* Ba$_{2}$Mg$_{2}$CuP$_{3}$ [P$\bar{1}$, triclinic]: ML-r²SCAN average electron effective mass 0.55 m0
* Ge14H14O4 [P-1]: ML-r2SCAN+rVV10 average electron effective mass 0.61 m0
* C$_{5}$H$_{10}$Cl$_{3}$TiO$_{2}$ [P$\bar{1}$, triclinic]: ML-r2SCAN+rVV10 average electron effective mass 28 m0
* MnFeF$_{6}$ [P2/c, monoclinic]: ML-r2SCAN+U+rVV10 average electron effective mass 3.3 m0
* RaGa$_{2}$O$_{4}$ [Fddd, orthorhombic]: ML-r²SCAN average electron effective mass 0.34 m0
* C$_{19}$H$_{17}$ReO [P2$_{1}$, monoclinic]: ML-r2SCAN+rVV10 average electron effective mass 9.8 m0
* Se4H4CsF3O5 [P21/c]: ML-r2SCAN+rVV10 average electron effective mass 3.9 m0
* Ba$_{4}$Sr(O$_{2}$)$_{5}$ [Pnma, orthorhombic]: ML-r²SCAN average electron effective mass 0.99 m0
* BaBi$_{2}$Se$_{4}$ [Imma, orthorhombic]: ML-r²SCAN average electron effective mass 0.229 m0
* Na2(BH4)Br [I41/a]: ML-r2SCAN+rVV10 average electron effective mass 0.49 m0
* SbO$_{2}$(OH)·H$_{2}$O [P2$_{1}$, monoclinic]: ML-r2SCAN+rVV10 average electron effective mass 0.45 m0
* HfZn$_{2}$SiAg$_{4}$O$_{8}$ [Pc, monoclinic]: ML-r²SCAN average electron effective mass 0.43 m0
* Na$_{2}$Pb$_{3}$S$_{4}$ [C2/c, monoclinic]: ML-r2SCAN+rVV10 average electron effective mass 0.42 m0
* Sr4ZnSn3Se8 [Pnnm]: ML-r2SCAN+rVV10 average electron effective mass 0.29 m0
* CuGaCrO4 [Pnma]: ML-r2SCAN+U average electron effective mass 5.6 m0
* Rb4ZnSb2 [R-3m]: ML-r2SCAN+rVV10 average electron effective mass 0.261 m0